Estimated by a model fitted to DFT

orthorhombic Y3TaO7(010) with an orthorhombic Ni2Ge(100) overlayer; estimated r²SCAN+rVV10 (remark: this method failed a lab check: work of separation); work of separation: 1.29 J/m²
hexagonal WS2(0001) with a rhombohedral Ba3P2O8(01-15) overlayer; estimated r²SCAN+rVV10; work of separation: 0.39 J/m²
orthorhombic Nb2C(100) with a cubic MgAu(110) overlayer; estimated r²SCAN+rVV10; work of separation: 2.44 J/m²
tetragonal TiSb2(110) with a cubic Cu(100) overlayer; estimated r²SCAN+rVV10; work of separation: 2.25 J/m²
Pm-3m MgAu(110) on P63/mcm Sc5Si3(10-10); estimated r²SCAN+rVV10; work of separation: 2.49 J/m²
rhombohedral Ti2O3(0001) with a hexagonal Ti2GaC(0001) overlayer; estimated r²SCAN+rVV10; work of separation: 3.43 J/m²
tetragonal TiAl3(112) with a tetragonal VNi3(112) overlayer; estimated r²SCAN+rVV10; work of separation: 4.29 J/m²
hexagonal PtSb(10-11) with a cubic Co2MnSi(110) overlayer; estimated r²SCAN+rVV10; work of separation: 2.74 J/m²
R3m InSe(0001) on Pnnm Bi2O2S(021); estimated r²SCAN+rVV10; work of separation: 0.26 J/m²
monoclinic Ca3WO6(10-1) with a tetragonal SnO2(100) overlayer; estimated r²SCAN+rVV10; work of separation: 2.39 J/m²
I4/mmm SrGa4(103) on Pnma BaCeO3(010); estimated r²SCAN+rVV10 (remark: this method failed a lab check: work of separation); work of separation: 1.13 J/m²
P63/mmc Mg(10-10) on P-31c Ti6O(10-10); estimated r²SCAN+rVV10; work of separation: 2.41 J/m²
monoclinic Pt6Si5(001) with a cubic CoSi(111) overlayer; estimated r²SCAN+rVV10; work of separation: 3.97 J/m²
hexagonal TaS2(0001) with a cubic LaTe(100) overlayer; estimated r²SCAN+rVV10; work of separation: 1.87 J/m²
cubic ZnS(111)B with a hexagonal V2GaC(0001) overlayer; estimated r²SCAN+rVV10 (remark: this method failed a lab check: work of separation); work of separation: 3 J/m²
Pt(001) on top of HfSi(210) (FeB structure); estimated r²SCAN+rVV10 (remark: this method has passed no lab check, and failed one on pairs that react); work of separation: 4.86 J/m²
tetragonal Cu2HgSiTe4(001) with a tetragonal BaNb4O6(001) overlayer; estimated r²SCAN+rVV10 (remark: this method failed a lab check: work of separation); work of separation: 0.97 J/m²
cubic Fe(111) with a hexagonal ScTe(10-13) overlayer; estimated r²SCAN+rVV10; work of separation: 3.06 J/m²
hexagonal Zr2InN(0001) with a cubic PrB6(111) overlayer; estimated r²SCAN+rVV10; work of separation: 3.61 J/m²
hexagonal MoN(10-10) with a cubic Co2FeGa(100) overlayer; estimated r²SCAN+rVV10; work of separation: 4.04 J/m²
P6422 TaSi2(10-11) on Pnnm CaBr2(100); estimated r²SCAN+rVV10 (remark: this method failed a lab check: work of separation); work of separation: 0.42 J/m²
orthorhombic OsP2(010) with a hexagonal Ti2AlC(0001) overlayer; estimated r²SCAN+rVV10 (remark: this method failed a lab check: work of separation); work of separation: 5.54 J/m²
cubic NaCl(100) with a hexagonal Ta2AlC(0001) overlayer; estimated r²SCAN+rVV10 (remark: this method failed a lab check: work of separation); work of separation: 0.45 J/m²
monoclinic SrGa4O7(001) with a cubic Ca3SnO(110) overlayer; estimated r²SCAN+rVV10; work of separation: 2.15 J/m²